Neither calculated nor measured, every value below is a machine-learned model's estimate of what the named method would find. Some random noise has been added.

If you need the neutral complex binding energy for TiO2 (P42/mnm) with an extra Nb atom between lattice sites sitting right next to the O vacancy, ML-HSE06 gives about -0.5 eV.
Applied to the Si monovacancy immediately neighbouring Br on the C sublattice in SiC (F-43m) (remark: all defects neutral), ML-HSE06 gives the defect-pair binding energy as about 5.8 eV.
Turning to the defect formed when the O monovacancy captures one Ni atom in an interstitial position in Cu2O (Pn-3m), the ML-HSE06 association energy (energy released on pairing, with all species neutral) amounts to 1.0 eV.
The ML-HSE06 binding energy (separated minus paired, all defects neutral) for substitutional Fe on the Zn site adjacent to the Li-on-Zn substitution in ZnO (P63mc) is 3.2 eV.
